rhombohedral B$_{6}$Ca$_{7}$O$_{18}$Zr (space group R-3) / ML-r2SCAN / birefringence: 0.027
monoclinic As$_{16}$Ga$_{14}$MnSi (space group Cm) / ML-HSE06, of the electrons alone, at long wavelengths / birefringence: 0.019
Ca5Mg4In2P8 (space group I4/mmm) / ML-r2SCAN / birefringence: 0.100
cubic In$_{2}$O$_{12}$Si$_{3}$Sr$_{3}$ (space group Ia-3d) / ML-r2SCAN0, of the electrons alone, at long wavelengths / birefringence: 0.000
orthorhombic calcium uranium oxide Ca$_{5}$U$_{3}$O$_{14}$ (space group Cmce) / ML-HSE06 / birefringence: 0.047
monoclinic Cd$_{3}$O$_{8}$Si$_{2}$ (space group P2$_{1}$/c) / ML-r2SCAN+U and HSE06 / birefringence: 0.060
monoclinic Lu$_{16}$O$_{15}$SSe$_{8}$ (space group Cm) / ML-r2SCAN and HSE06 / birefringence: 0.086
rhombohedral bismuth actinium oxide BiAcO$_{3}$ (space group R3c) / ML-HSE06, on the structure from r2SCAN+U, of the electrons alone, at long wavelengths / birefringence: 0.045
monoclinic Al$_{2}$Fe$_{5}$Na$_{3}$O$_{37}$P$_{10}$ (space group Cm) / ML-r2SCAN+U and HSE06 / birefringence: 0.030
trigonal Cl$_{14}$N$_{3}$Sr$_{3}$Tl$_{3}$ (space group P3) / ML-PBEsol+U / birefringence: 0.040
NaGeBi3S8 (space group Pm) / ML-r2SCAN / birefringence: 0.345
hexagonal manganese vanadium oxide Mn$_{2}$V$_{3}$O$_{8}$ (space group P6$_{3}$) / ML-HSE06 / birefringence: 0.391
CoIn2SnO6 (space group R3) / ML-HSE06 / birefringence: 0.069
orthorhombic calcium zinc arsenide Ca$_{2}$ZnAs$_{2}$ (space group Cmc2$_{1}$) / ML-HSE06 / birefringence: 0.049
rhombohedral Al$_{6}$Ca$_{7}$O$_{18}$Zr (space group R-3) / ML-r2SCAN / birefringence: 0.013
SrAgSeF (space group P4/nmm) / ML-HSE06 / birefringence: 0.239
orthorhombic N$_{8}$ORaSi$_{6}$ (space group Imm2) / ML-r2SCAN, of the electrons alone, at long wavelengths / birefringence: 0.028
monoclinic cesium potassium ruthenium oxide CsKRuO$_{4}$ (space group P2$_{1}$/m) / ML-HSE06 / birefringence: 0.047
rhombohedral ErOF (erbium oxide fluoride) (space group R-3m) / ML-HSE06 / birefringence: 0.042
LaRbTiO4 (space group P4/nmm) / ML-r2SCAN / birefringence: 0.093
monoclinic TeI$_{4}$ (tellurium(IV) iodide) (space group C2/c) / ML-HSE06 / birefringence: 0.642
monoclinic AsCu$_{3}$HgMnO$_{6}$ (space group C2) / ML-HSE06 / birefringence: 0.182
hexagonal magnesium cadmium indium oxide Mg$_{2}$Cd$_{4}$In$_{6}$O$_{15}$ (space group P6$_{3}$) / ML-HSE06 / birefringence: 0.013
triclinic Bi$_{4}$CsF$_{25}$Fr$_{4}$Pd$_{2}$ (space group P-1) / ML-r2SCAN / birefringence: 0.042